Estimates, from a fitted model

# ML-estimated Young modulus [GPa]; ML-estimated coefficient of linear thermal expansion [10⁻⁶/K]; ML-estimated Debye temperature [kelvins]; ML-estimated bulk modulus [GPa]; ML-estimated heat of formation [eV per atom]
CoH$_{9}$C$_{3}$ is 23.9 26.4 352 14.3 -0.06
Pd$_{0.2}$Pt$_{2.84}$Al$_{0.88}$Ta$_{0.08}$ is 240 10.0 289 244 -0.72
CeCo1.6Mn0.4Ge2 is 152 13.2 323 108 -0.60
Ni$_{0.01}$Fe$_{0.99}$ is 203 11.9 463 159 0.01
Ca$_{5}$Si$_{0.5}$P$_{0.5}$B$_{2}$ is 66 16.2 379 45.6 -0.52
Mn$_{2}$W is 289 11.7 400 231 0.00
Fm-3m Zr0.33Nb0.67C is 468 7.5 758 266 -0.86
SrBa$_{2}$O$_{3}$ is 107 15.5 317 79 -2.92
MgSi$_{2}$Sm$_{2}$ is 135 11.6 373 77 -0.74
CsNaYF5 is 40.2 26.9 257 31.0 -3.71
tricopper silicide is 167 17.2 394 145 -0.09
F-43m TiZnSb2Pt2 is 122 9.7 250 123 -0.71
H$_{2}$Nb$_{3}$C$_{2}$N$_{3}$ is 288 7.7 557 198 -0.68
P-1 KH12C7N3 is 15.1 29.8 295 11.3 -0.15